cubic La6Ni6Sb17 (space group I-43m, no. 217) by ML-r2SCAN, quasi-harmonic to first order => mean linear thermal expansion coefficient at 300 K from r2SCAN 11.9 10⁻⁶/K
In0.53Si0.33B0.14O0.815N0.567 glass by ML-r2SCAN+rVV10 (remark: a learned potential made the glass) => Young modulus 107 GPa